At the ML-r2SCAN+rVV10 level, Si3SnTe6Rh2Se5 (P3m1) shows an energy separation between the two lowest conduction bands of 0.26 eV. According to ML-r2SCAN shifted to the HSE06 gap, NiAl2TiO6 (R3) has a 589 nm absorption coefficient due to k-conserving transitions of 0.0 per μm. According to ML-DFT (r2SCAN), AlTl3K4O8 (R-3m) has a c-axis hole effective mass of 5.9 m_0. At the ML-DFT (r2SCAN) level, Ni9Zn3Tl4Zr14 (Pmmm) shows a magnetization M of 0.001 Bohr magnetons per atom. At the ML-DFT (r2SCAN) level, Ga2Ni3Tb (P6/mmm) shows an imaginary part of the dielectric function at 633 nm of 15.0. According to ML-DFT (r2SCAN), NbRuSr2O6 (I4/m) has a bulk modulus (K) of 189 GPa. At the ML-DFT (r2SCAN) level, Ni4MgH5 (I4/m) shows a density ρ of 6.36 g/cc. According to ML-DFT (r2SCAN), PbZnF6 (P-31c) has a Debye characteristic temperature from the first moment of the phonon spectrum of 476 K.